ML-DFT (r2SCAN) predicts that crystalline MoNb on amorphous Al2O3 (remark: a learned potential made the glass; this method failed a lab check) has an eWF of 4.11 eV. ML-DFT (r2SCAN) gives crystalline OsTa on amorphous Al2O3 with 2 O/nm² between them (remark: a learned potential made the glass; this method failed a lab check) an eWF of 4.45 eV. ML-DFT (r2SCAN) predicts that the Nb₃In/a-HfO₂ interface, interfacial oxygen 2 nm⁻² (remark: a learned potential made the glass; this method failed a lab check) has an eWF of 4.01 eV. ML-DFT (r2SCAN) gives the InCd/a-HfO₂ interface (remark: a learned potential made the glass; this method failed a lab check) an eWF of 3.85 eV.